Estimated by a model fitted to DFT

YF3, 0 state of Ge_i, orthorhombic / ML-predicted r2SCAN / migration barrier: 0.62 eV
GaP in F-43m, interstitial silicon diffusion, zinc-blende, charge +2 / surrogate r2SCAN / migration barrier: 1.17 eV
CoSi2, Ni substituting Si and migrating via a Si vacancy, fluorite-type / ML-r2SCAN / kinetic barrier to long-range diffusion: 1.74 eV
Si2N2O in Cmc21, In on interstitial sites with charge +3, orthorhombic / surrogate HSE06 / activation energy for migration: 0.95 eV
SnO in P4/nmm, S on interstitial sites, q = 0, tetragonal / ML-predicted r2SCAN / migration energy: 0.83 eV
Ir in Fm-3m, Hf on Ir moving with a neighbouring V_Ir, fcc / ML-r2SCAN / long-range migration barrier: 2.52 eV
β-Si3N4, Te in interstitial configuration with charge -2 / ML-r2SCAN / migration enthalpy: 0.25 eV
4H-SiC, S_Si–V_Si pair with charge +2 / estimated HSE06 / rate-limiting migration barrier: 6.44 eV
silicon, Si-site Re with an adjacent Si vacancy carrying total charge +1 / ML-estimated r2SCAN / migration barrier: 1.91 eV
C in Fd-3m, Cd on C moving with a neighbouring V_C in charge state -4, diamond-cubic / ML-HSE06 / migration enthalpy: 8.46 eV
CdTe in F-43m, C migration by the vacancy mechanism, zinc-blende, on Te's site, paired with a vacancy of Te, charge +2 / ML-predicted r2SCAN / hopping barrier for long-range diffusion: 1.32 eV
bixbyite In2O3, Ta interstitial [+3] / ML-predicted r2SCAN / migration barrier: 1.79 eV
ZnS in F-43m, interstitial Sb with charge +2, zinc-blende / ML-predicted r2SCAN / migration enthalpy: 0.96 eV
TiO2 in I41/amd, F interstitial in the +1 charge state, anatase / estimated r2SCAN / migration enthalpy: 1.51 eV
Sc2O3, interstitial Ag atoms in the 0 charge state, bixbyite / surrogate r2SCAN / activation energy for migration: 1.15 eV
Ga2O3, P interstitial in charge state -1, β-phase / ML-r2SCAN / diffusion barrier: 0.88 eV
YOF in R-3m, silicon migration by the interstitial mechanism, rhombohedral, charge +4 / ML-r2SCAN / kinetic barrier to long-range diffusion: 2.15 eV
ZnO, interstitial N atom, q = -3, wurtzite / ML-predicted r2SCAN / diffusion barrier: 1.67 eV
zinc-blende GaAs, Y_i(+3) / ML-predicted r2SCAN / diffusion barrier: 1.67 eV
Al2O3 in C2/m, Na hopping via vacancies, θ-phase, on Al's site, paired with a vacancy of Al, charge -5 / surrogate r2SCAN / hopping barrier for long-range diffusion: 2.68 eV
InP in F-43m, migration of interstitial He, zinc-blende, charge 0 / ML-r2SCAN / migration barrier: 0.78 eV
BN in P63/mmc, +2 state of Ru_i, hexagonal / ML-predicted r2SCAN / migration barrier: 0.7 eV
germanium, -2 state of vacancy-mediated Ba_Ge (V_Ge partner) / surrogate HSE06 / migration barrier: 2.13 eV
ZrO2 in P42/nmc, He interstitial in the 0 charge state, tetragonal / surrogate r2SCAN / migration barrier: 1.2 eV
zinc-blende ZnTe, Se_Te + V_Te complex [+1] / estimated r2SCAN / migration energy: 1.8 eV
WS2, diffusing Cu interstitials, q = +2, bulk 2H / estimated HSE06 / energy barrier for diffusion (excluding formation): 0.61 eV
fluorite CaF2, +2 state of diffusing Cr interstitials / ML-predicted HSE06 / rate-limiting migration barrier: 1.95 eV
zinc-blende BAs, La(i)(+3) / ML-estimated HSE06 / long-range migration barrier: 2.49 eV
SiO2 in P3221, migration of interstitial S, α-quartz, charge +2 / ML-predicted r2SCAN / activation energy for migration: 0.93 eV
wurtzite BeO, Pt interstitial in charge state +2 / estimated HSE06 / rate-limiting migration barrier: 1.77 eV
bixbyite Y2O3, P substituting O and migrating via a O vacancy carrying total charge +3 / surrogate HSE06 / rate-limiting migration barrier: 1.85 eV
Y3Al5O12 in Ia-3d, +1 state of mobile interstitial Co, garnet / estimated r2SCAN / migration barrier: 0.69 eV